formula & method & remark & n-SBH [eV] \\
\hline
cubic LaAlO$_3$(100) with an YZn(100) overlayer, lattice match 2 & ML-r2SCAN+rVV10 with HSE06 band edges & this method failed a lab check & 0.54 \\
C2/m NbAs2(001) on I23 Bi12GeO20(110) & ML-r2SCAN+rVV10 with HSE06 band edges & this method failed a lab check & 0.94 \\
AgGaS$_2$(101) with a TaB$_2$(0001) overlayer & ML-r2SCAN+rVV10 with HSE06 band edges & this method failed a lab check & 0.75 \\
AlAs(100) with a La$_2$BiO$_2$(101) overlayer & ML-r2SCAN+rVV10 with HSE06 band edges & this method failed a lab check & 1.04 \\
BaAgSb(10$\bar{1}$0) with a K(110) overlayer & ML-r2SCAN+rVV10 with HSE06 band edges & this method failed a lab check & 0.25 \\
NiO(100) with a Cs(100) overlayer, lattice match 2 & ML-r2SCAN+rVV10 with HSE06 band edges & this method failed a lab check & 1.86 \\
PbSe(100) with an IrGe(001) overlayer & ML-r2SCAN+rVV10 with HSE06 band edges & this method failed a lab check & -0.11 \\
SnO$_2$(100) with a hexagonal Co(0001) overlayer, lattice match 3 & ML-r2SCAN+rVV10 with HSE06 band edges & this method failed a lab check & -0.22 \\
P63/mmc Tm(10-10) on Pm-3m ScF3(110) & ML-r2SCAN+rVV10 with HSE06 band edges & this method failed a lab check; 4f levels left out & 1.30 \\
BaSnO$_3$(110) with a hexagonal YSi$_2$(10$\bar{1}$1) overlayer, lattice match 2 & ML-r2SCAN+rVV10 with HSE06 band edges & this method failed a lab check & -0.58 \\
Pbcn Mo2C(101) on P4/nmm LaOF(101) & ML-r2SCAN+rVV10 with HSE06 band edges & this method failed a lab check & 2.68 \\
PbClF(001) with a HfTe$_2$(0001) overlayer & ML-r2SCAN+rVV10 with HSE06 band edges & this method failed a lab check & 1.04 \\
trigonal La$_2$O$_3$(01$\bar{1}$1) with a MnGa(001) overlayer & ML-r2SCAN+rVV10 with HSE06 band edges & this method failed a lab check & 1.42 \\
InBr(010) with a Co$_2$Si(101) overlayer & ML-r2SCAN+rVV10 with HSE06 band edges & this method failed a lab check & 0.60 \\
P-6m2 WN(0001) on R-3m Ca2PI(0001) & ML-r2SCAN+rVV10 with HSE06 band edges & this method failed a lab check & 1.42 \\
rhombohedral K$_2$O(0001) with a MnAl(001) overlayer & ML-r2SCAN+rVV10 with HSE06 band edges & this method failed a lab check & 2.27 \\